Crystal & Symmetry & Theory & Predicted band gap [eV] \\
\hline
In1 Se1 Y1 & P2$_{1}$3 & ML-r2SCAN & 0.00 \\
Hf3 Ta8 Zr1 & R3m & ML-r2SCAN & 0.00 \\
Co1 Na1 O6 Sn2 & P-31m & ML-r2SCAN & 2.32 \\
P2 Sb1 Sc6 Se3 & C2/m & ML-r2SCAN & 0.00 \\
Co2 Fe2 Mn1 O8 Ti1 & P2$_{1}$ & ML-r2SCAN+U & 1.15 \\
Bi3 Pd1 & R-3m & ML-r2SCAN & 0.00 \\
Ta2In7GeC & P-3m1 & ML-r2SCAN & 0.00 \\
Ba1 O9 Sn4 & Pmmn & ML-r2SCAN & 2.52 \\
Nb8N & Pmn21 & ML-r2SCAN & 0.00 \\
O3 Sr1 Zn2 & Imm2 & ML-r2SCAN & 1.68 \\
In9 Rh2 Se9 & P-3 & ML-r2SCAN & 0.00 \\
Al1 In2 Se3 Te6 Y3 & Pnma & ML-r2SCAN & 1.36 \\